Machine-learning estimates, not calculations

tetragonal WSi2 (101)/hexagonal NbAu2 (10-11) interface by estimated r²SCAN+rVV10 -> separation work 3.39 J/m²
Fm-3m La(111) on F-43m CdTe(110) by estimated r²SCAN+rVV10 (remark: this method failed a lab check: work of separation) -> separation work 1.68 J/m²
tetragonal NbP (001)/tetragonal Gd2BiO2 (001) interface by estimated r²SCAN+rVV10 -> separation work 2.67 J/m²
hexagonal MoSe2 (0001)/rhombohedral KLuS2 (0001) interface by estimated r²SCAN+rVV10 -> separation work 0.27 J/m²
cubic Li2S (111)/rhombohedral Bi2Se3 (0001) interface by estimated r²SCAN+rVV10 -> separation work 0.35 J/m²
tetragonal PdHg (110)/cubic LiTl (111) interface by estimated r²SCAN+rVV10 -> separation work 1.53 J/m²
cubic LiGa (111)/cubic HoMg (100) interface by estimated r²SCAN+rVV10 -> separation work 1.71 J/m²
trigonal Sc2C (0001)/hexagonal NiAs (10-10) interface by estimated r²SCAN+rVV10 -> separation work 3.23 J/m²